Approximate values: calculated results with some random noise added.

What does approximate HSE06 give for the transition level above valence band (+2/0) of Bi(Si)-Fᵢ in diamond cubic elemental silicon? 0.07 eV.
For As(Si)-V(Si) in zinc blende SiGe (ordered alloy) (remark: As_Si–v_Si(+1) can rearrange into a lower defect; As_Si–v_Si(0) can rearrange into a lower defect), approximate r2SCAN gives the transition level above valence band (+1/0) as -0.04 eV.
If you need the transition level above valence band (-1/-2) for the point defect V(In) in cubic indium monophosphide (F-43m, no. 216) (remark: v_In can rearrange into a lower defect), approximate r2SCAN gives about 0.18 eV.
The approximate r2SCAN data give the transition level above valence band (0/-1) for P(S)-P(S) in 2H-moly disulfide (P6₃/mmc, no. 194) (remark: P_S–P_S(0) has its parts in two layers; P_S–P_S(-1) has its parts in two layers) as -0.02 eV.
Result for V(Ge)-V(Si) in zinc blende SiGe (ordered alloy) (remark: v_Ge–v_Si(0) can rearrange into a lower defect; v_Ge–v_Si can rearrange into a lower defect), approximate HSE06 level, transition level above valence band (+1/0): about 0.47 eV.
Question: For B(Al)-Y(Al) in wurtzite aluminium nitride, what is the transition level above valence band (0/-1) in approximate PBE0? Answer: about 5.6 eV.
The table lists the approximate PBE0 transition level above valence band (0/-1) for Ga(In)-N(O) in cubic diindium trioxide as 2.37 eV.
We report the approximate HSE06 transition level above valence band (+1/0) for Ga(Zr)-Hf(Zr) in m-zirconium(IV) oxide (remark: the host may rearrange around Ga_Zr–Hf_Zr(+1)) as 0.8 eV.
Within approximate PBE0, the transition level above valence band (+1/0) for C(Si)-Ge(Si) in β-trisilicon tetranitride comes to 1.09 eV.
For the point defect As(N) in wurtzite gallium mononitride, the transition level above valence band (+1/0) at the approximate r2SCAN level of theory is about 0.51 eV.
